Properties predicted by machine learning for possibly hypothetical materials (not simulated directly):

ML-r2SCAN gives amorphous Si50Sr43Ti7 oxide (remark: a learned potential made the glass) a form. energy of -3.15 eV/atom. ML-r2SCAN gives a-Al₀.₄La₀.₃₆Si₀.₂₄Ox (remark: a learned potential made the glass) a form. energy of -3.33 eV/atom. ML-r2SCAN+D3 predicts that amorphous Si15Ge15S45Se25 (remark: a learned potential made the glass) has a form. energy of -0.36 eV/atom. ML-r2SCAN+D3 gives amorphous Ge18Ga12Se50Te20 (remark: a learned potential made the glass) a form. energy of -0.22 eV/atom. ML-r2SCAN+D3 gives a-Se–S (37 at.% Se and 63 at.% S) (remark: a learned potential made the glass) a form. energy of 0.06 eV/atom. ML-r2SCAN gives a-Ge-Ti-O-N (cation ratio Ge:Ti = 93:7, N/(N+O) = 0.21) (remark: a learned potential made the glass) a form. energy of -1.79 eV/atom. ML-r2SCAN gives a-Si₀.₄₅La₀.₄₄Ti₀.₁₁Ox (remark: a learned potential made the glass) a form. energy of -3.35 eV/atom. ML-r2SCAN gives a-Y-Si-O-N (cation ratio Y:Si = 53:47, N/(N+O) = 0.39) (remark: a learned potential made the glass) a form. energy of -2.63 eV/atom.